| Crystal | Space group | Theory | Remark | Result |
|---|---|---|---|---|
| AgZr2 | I4/mmm, #139 | ML-r2SCAN | without LO-TO splitting | highest phonon wavenumber at q = 0 (without LO–TO splitting) 202 cm⁻¹ |
| Mg3Be6Si6WN16 | P-1 | ML-r2SCAN and r2SCAN+rVV10 | - | high-frequency dielectric constant 4.64 |
| GaNbO6Sr2 | P1, #1 | ML-r2SCAN+rVV10 | - | formation energy from the elements -3.01 eV/atom |
| V2GaB | P63/mmc | ML-r2SCAN | - | bulk modulus K 171 GPa |